Estimated by a model fitted to DFT

{"compound": "orthorhombic lanthanum yttrium oxide (100)/monoclinic arsenic trisulfide (010) interface", "method": "ML-r2SCAN+rVV10", "work of interfacial separation [J/m^2]": 0.59}
{"compound": "hexagonal niobium diboride (0001)/hexagonal praseodymium bromide (10-10) interface", "method": "ML-r2SCAN+rVV10", "remark": "this method failed a lab check: work of separation", "work of interfacial separation [J/m^2]": 0.89}
{"compound": "cubic scandium monosulfide (100)/tetragonal strontium molybdate (001) interface", "method": "ML-r2SCAN+rVV10", "remark": "this method failed a lab check: work of separation", "work of interfacial separation [J/m^2]": 1.34}
{"compound": "tetragonal NiSi3P4(101)/trigonal germanium dioxide (10-10) interface", "method": "ML-r2SCAN+rVV10", "work of interfacial separation [J/m^2]": 2.45}